Estimated by a model fitted to DFT

Calculations on P213 RuGe(100) on R-3c AlF3(01-12) with ML-estimated r²SCAN+rVV10 yield an ideal work of separation of 0.61 J m⁻².
With ML-estimated r²SCAN+rVV10, we obtain for the orthorhombic FeAl₃Si₂ (100)/orthorhombic CaAg (010) interface an ideal work of separation of 1.69 J m⁻².
Calculations on the trigonal Sc₂C (10-10)/tetragonal TiAl (101) interface with ML-estimated r²SCAN+rVV10 yield an ideal work of separation of 2.26 J m⁻².
With ML-estimated r²SCAN+rVV10, we obtain for the B-terminated VB₂ (0001)/Pd (111) interface (remark: this method has passed no lab check, and failed one on pairs that react) an ideal work of separation of 4.14 J m⁻².
With ML-estimated r²SCAN+rVV10, we obtain for the orthorhombic NiSi (001)/hexagonal Mg (10-10) interface an ideal work of separation of 2.35 J m⁻².
With ML-estimated r²SCAN+rVV10, we obtain for the cubic FeRh (100)/orthorhombic Sr₃P₄ (010) interface (remark: this method failed a lab check: work of separation) an ideal work of separation of 2.33 J m⁻².
With ML-estimated r²SCAN+rVV10, we obtain for the hexagonal Be (0001)/trigonal CaSb₂O₆ (11-20) interface (remark: this method failed a lab check: work of separation) an ideal work of separation of 3.52 J m⁻².
Calculations on P-3m1 Sb2Te(0001) on P-3m1 SrMg2Bi2(10-11) with ML-estimated r²SCAN+rVV10 (remark: this method failed a lab check: work of separation) yield an ideal work of separation of 0.33 J m⁻².
Calculations on the cubic MgPd (100)/cubic ThP (100) interface with ML-estimated r²SCAN+rVV10 yield an ideal work of separation of 2.5 J m⁻².
Calculations on the cubic LuPd (111)/monoclinic As₂Se₃ (010) interface with ML-estimated r²SCAN+rVV10 (remark: this method failed a lab check: work of separation) yield an ideal work of separation of 2.89 J m⁻².
Calculations on the orthorhombic ZrSi₂ (010)/trigonal TiSe₂ (0001) interface with ML-estimated r²SCAN+rVV10 yield an ideal work of separation of 1.86 J m⁻².
Calculations on the hexagonal NaO (10-10)/cubic Mg₂Si (110) interface with ML-estimated r²SCAN+rVV10 yield an ideal work of separation of 1.4 J m⁻².
With ML-estimated r²SCAN+rVV10, we obtain for the cubic ScPt₃ (110)/orthorhombic SiSe₂ (110) interface (remark: this method failed a lab check: work of separation) an ideal work of separation of 1.35 J m⁻².
Calculations on the trigonal Sc₂C (01-11)/cubic HoHg (100) interface with ML-estimated r²SCAN+rVV10 yield an ideal work of separation of 2.25 J m⁻².
Calculations on the monoclinic TiO (001)/hexagonal ZrTe (10-10) interface with ML-estimated r²SCAN+rVV10 yield an ideal work of separation of 1.19 J m⁻².
Calculations on the hexagonal Cd (10-10)/tetragonal Y₂BiO₂ (103) interface with ML-estimated r²SCAN+rVV10 yield an ideal work of separation of 0.83 J m⁻².